Machine-learning estimates, not calculations

With ML-predicted r2SCAN+rVV10, we obtain for a TiAl(110)/FeRh(100) junction a work of separation of 3.7 J/m^2. With ML-predicted r2SCAN+rVV10, we obtain for a WB<sub>2</sub>(0001)/cubic ZnS(111)A junction (remark: this method failed a lab check: work of separation) a work of separation of 2.02 J/m^2.